Estimates from a network trained on simulations for real and hypothetical materials (not first-principles results).

ML-r2SCAN+SOC predicts that C8H20Br4N2Pb (space group P21/c) has a spin-splitting coefficient α<sub>CB</sub> of 0.0000 eV Å.
ML-r2SCAN gives ordered Sr<sub>0.5</sub>Ba<sub>0.5</sub>AgP (space group #164) (calculated at 300 K) a LTC along the c-axis of 2.74 W/m-K.
ML-r2SCAN+rVV10 gives the cubic cobalt disilicide (111)/cubic Co<sub>2</sub>MnGa(111) interface a work function of CoSi<sub>2</sub> minus that of Co<sub>2</sub>MnGa of 0.99 eV.
ML-r2SCAN+rVV10 predicts that La6MnSb15 (space group Imm2) has a net spin moment of 0.001 μB/atom.